Surrogate-model predictions

Pb (111) coating on KCl (110) | ML-estimated r²SCAN+rVV10 (remark: this method failed a lab check: a work of adhesion's change between two substrates) | work of separation (WoS) 0.3 J m⁻²
cubic LaCd (110)/L10 NbIr (101) stack | ML-estimated r²SCAN+rVV10 | work of interfacial separation 2.8 J m⁻²
P-421m BaS3(100) on Fm-3m KCl(110) | ML-estimated r²SCAN+rVV10 | work of interfacial separation 0.3 J m⁻²
hexagonal Tc (10-11)/perovskite YScO3 (110) stack | ML-estimated r²SCAN+rVV10 (remark: this method failed a lab check: work of separation) | work of interfacial separation 1.8 J m⁻²
rock-salt NdTe (100)/bcc Ta (110) stack | ML-estimated r²SCAN+rVV10 | work of interfacial separation 2.1 J m⁻²
rhombohedral Al2O3 (0001)/rhombohedral RbHoSe2 (10-14) stack | ML-estimated r²SCAN+rVV10 | work of interfacial separation 1.2 J m⁻²
cubic TiC (100)/anti-ThCr2Si2-type La2BiO2 (103) stack | ML-estimated r²SCAN+rVV10 | work of interfacial separation 1.2 J m⁻²
P63/mmc V2AlC(10-10) on P42/nmc HgI2(001) | ML-estimated r²SCAN+rVV10 (remark: this method failed a lab check: work of separation) | work of interfacial separation 0.9 J m⁻²
hexagonal La10Si8O3 (10-10)/hexagonal MnBi (10-10) stack | ML-estimated r²SCAN+rVV10 | work of interfacial separation 1.3 J m⁻²
cubic HfW2 (100)/orthorhombic Ir2Si (010) stack | ML-estimated r²SCAN+rVV10 | work of interfacial separation 5.4 J m⁻²
cubic ZrRu (111)/cubic HfC (100) stack | ML-estimated r²SCAN+rVV10 | work of interfacial separation 3.2 J m⁻²
Sr (111) coating on LiGaO2 (100) | ML-estimated r²SCAN+rVV10 (remark: this method failed a lab check: a work of adhesion's change between two substrates) | work of separation (WoS) 2.3 J m⁻²
cubic ScPtSb (110)/cubic KHgF3 (110) stack | ML-estimated r²SCAN+rVV10 | work of interfacial separation 2.7 J m⁻²
V(110) on NiSi(111) (MnP structure) | ML-estimated r²SCAN+rVV10 (remark: this method has passed no lab check, and failed one on pairs that react) | work of separation (WoS) 4.6 J m⁻²
cubic PtAl (110)/orthorhombic Mo2C (010) stack | ML-estimated r²SCAN+rVV10 | work of interfacial separation 3.6 J m⁻²
hexagonal MoN (10-10)/fcc Rh (100) stack | ML-estimated r²SCAN+rVV10 | work of interfacial separation 4.1 J m⁻²
L10 NbIr (101)/monoclinic ScAl3N4 (010) [wurtzite (11-20)] stack | ML-estimated r²SCAN+rVV10 (remark: this method failed a lab check: work of separation) | work of interfacial separation 2.7 J m⁻²
Pt(111) on Al2O3(100) (β-gallia structure) | ML-estimated r²SCAN+rVV10 (remark: this method failed a lab check: a work of adhesion's change between two substrates) | work of separation (WoS) 0.7 J m⁻²
Pnma NiSi(001) on P-3m1 Ta2C(0001) | ML-estimated r²SCAN+rVV10 | work of interfacial separation 4.5 J m⁻²
hexagonal CaIn2P2 (0001)/hexagonal InN (0001)A stack | ML-estimated r²SCAN+rVV10 | work of interfacial separation 2.1 J m⁻²
Fm-3m HfC(100) on P4/nmm ZrSiS(001) | ML-estimated r²SCAN+rVV10 | work of interfacial separation 0.8 J m⁻²
hexagonal TaSi2 (10-10)/cubic YB12 (110) stack | ML-estimated r²SCAN+rVV10 | work of interfacial separation 3.8 J m⁻²
cubic Fe4N (100)/cubic RuS2 (100) stack | ML-estimated r²SCAN+rVV10 (remark: this method failed a lab check: work of separation) | work of interfacial separation 3.3 J m⁻²
Pm-3m BaMoO3(100) on C2/m As2Te3(001) | ML-estimated r²SCAN+rVV10 (remark: this method failed a lab check: work of separation) | work of interfacial separation 0.9 J m⁻²